Estimates for ideal, clean interfaces

TaO<sub>2</sub>(110) covered by HoMg(100)
functional: ML-predicted r²SCAN+rVV10
work of separation: 3.13 J/m²

ThP(100) covered by NiS(11-20)
functional: ML-predicted r²SCAN+rVV10
work of separation: 1.88 J/m²

Na<sub>2</sub>S(110) covered by CaF<sub>2</sub>(110)
functional: ML-predicted r²SCAN+rVV10
work of separation: 0.61 J/m²

Rb<sub>2</sub>ZnCl<sub>4</sub>(010) covered by Pd(110)
functional: ML-predicted r²SCAN+rVV10
remark: this method failed a lab check: work of separation
work of separation: 0.58 J/m²